At the ML-DFT-r2SCAN level, the (131) surface of Y3GeTe2 (C2/m) shows a surface energy σ of 0.59 J/m². At the ML-DFT-r2SCAN level, the Fe4SiAs3(0001) surface (R3) shows a surface energy σ of 0.90 J/m². According to ML-DFT-r2SCAN, the Cd3Ba4Ca(010) surface (Pmmm) has a surface energy σ of 0.42 J/m². According to ML-DFT-r2SCAN, the (10-14) surface of Cu5AlO4 (R-3m) has a surface energy σ of 0.87 J/m². At the ML-r²SCAN+rVV10 level, the CdAg2SiS3Se(20-3) surface (Cm) shows a surface energy σ of 0.53 J/m². According to ML-DFT-r2SCAN, the InFe2CuS4(010) surface (Pmn2_1) has a surface energy σ of 0.38 J/m². At the ML-r²SCAN+rVV10 level, the ScTl2SbSe4(0001) surface (R-3m) shows a surface energy σ of 0.29 J/m². At the ML-r²SCAN+rVV10 level, the (001) surface of Tl2ZnBr4 (Pnma) shows a surface energy σ of 0.20 J/m².